Surrogate-model predictions

{"formula": "Au(001)/SrF2(110)", "xc": "ML-r2SCAN+rVV10", "remark": "this method failed a lab check: a work of adhesion's change between two substrates", "work of separation [J/m²]": 0.52}
{"formula": "hexagonal Zr(0001) deposited on hexagonal Zn(0001)", "xc": "ML-r2SCAN+rVV10", "work of separation [J/m²]": 2.83}
{"formula": "cubic Fe(110) deposited on cubic Ca(100)", "xc": "ML-r2SCAN+rVV10", "work of separation [J/m²]": 2.37}
{"formula": "bcc Mo(110) deposited on orthorhombic Bi2TeO6(010)", "xc": "ML-r2SCAN+rVV10", "remark": "this method failed a lab check: work of separation", "work of separation [J/m²]": 3.51}
{"formula": "trigonal SiTe2(0001) deposited on monoclinic ZnWO4(110)", "xc": "ML-r2SCAN+rVV10", "remark": "this method failed a lab check: work of separation", "work of separation [J/m²]": 0.37}
{"formula": "C15 NdMg2(111) deposited on rhombohedral LaAlO3(10-14)", "xc": "ML-r2SCAN+rVV10", "remark": "this method failed a lab check: work of separation", "work of separation [J/m²]": 1.72}
{"formula": "Pa-3 RuTe2(100) on Fd-3m C(110)", "xc": "ML-r2SCAN+rVV10", "work of separation [J/m²]": 1.44}
{"formula": "trigonal Ta2C(0001) deposited on CaCu5-type YCo5(11-21)", "xc": "ML-r2SCAN+rVV10", "work of separation [J/m²]": 4.8}
{"formula": "P-43n Ag3PO4(110) on I-42d CuGaTe2(110)", "xc": "ML-r2SCAN+rVV10", "work of separation [J/m²]": 0.84}
{"formula": "orthorhombic Y4C5(010) deposited on body-centered tetragonal In(101)", "xc": "ML-r2SCAN+rVV10", "work of separation [J/m²]": 1.76}
{"formula": "cubic NbRuSb(100) deposited on rhombohedral KNdS2(10-14)", "xc": "ML-r2SCAN+rVV10", "work of separation [J/m²]": 1.22}
{"formula": "hexagonal WS2(0001) deposited on tetragonal BiOCl(001)", "xc": "ML-r2SCAN+rVV10", "work of separation [J/m²]": 0.24}
{"formula": "tetragonal NbP(101) deposited on hexagonal Ru(10-11)", "xc": "ML-r2SCAN+rVV10", "work of separation [J/m²]": 4.88}
{"formula": "cubic NaCl(100) deposited on hexagonal PbI2(0001) [4H polytype]", "xc": "ML-r2SCAN+rVV10", "work of separation [J/m²]": 0.16}
{"formula": "orthorhombic CoB(001) deposited on rhombohedral Ga2O3(10-11)", "xc": "ML-r2SCAN+rVV10", "remark": "this method failed a lab check: work of separation", "work of separation [J/m²]": 2.24}
{"formula": "hexagonal ZrB2(10-11) deposited on cubic SiC2N4(100)", "xc": "ML-r2SCAN+rVV10", "remark": "this method failed a lab check: work of separation", "work of separation [J/m²]": 1.95}